# Output of a DFT surrogate for real and hypothetical materials (not first-principles results)

Formula & Symmetry & Case & Method & Remark & Result \\
\hline
a-Sc0.7Zr0.3ON0.43 gate dielectric on ML MoSe2 & - & - & ML-r2SCAN with hybrid band edges & a learned potential made the glass; this method failed a lab check & ΔE_c (Sc0.7Zr0.3O1N0.43 relative to MoSe2) 1.81 eV \\
tetragonal CuAu(101)/cubic Si(100) stack & - & - & ML-r2SCAN+rVV10 & this method failed a lab check & work of separation 2.44 J m-2 \\
Sc3PbC & Pm-3m & - & ML-r2SCAN & without LO-TO splitting & top zone-centre optical mode 481 1/cm \\
amorphous SiO2/HfO2 stack with a layer of thallium oxide at a cation areal density of 10.9×10¹⁴ cm⁻² & - & - & ML-r2SCAN & a learned potential made the glass; this method failed a lab check; the HfO2 is largely crystalline & V_th shift -1.157 V \\
Na0.5K0.5TaO3/CaTi0.25Hf0.75O3 heterojunction grown on NdGaO3(001) & - & - & an ML model of a dielectric-dependent hybrid + spin-orbit coupling & this method failed a lab check & conduction band offset (CaHf0.75Ti0.25O3 relative to K0.5Na0.5TaO3) 1.11 eV \\
FePt3 on AlGaN2(000-1) & - & - & ML-r2SCAN with HSE06 band edges & this method failed a lab check & barrier height Φ_Bn 2.21 eV \\
Be3SnAs2Te2 & P-4m2 & - & ML-r2SCAN+rVV10 & - & ΔH_f -0.34 eV atom⁻¹ \\
NaTl7U2O10 & P1 & H_O & an ML model of the study of a defect (r2SCAN, against HSE06's band edges) & further charges may be stable & formation energy of the defect with the Fermi level at mid-gap, under growth conditions that favour it 1.14 eV \\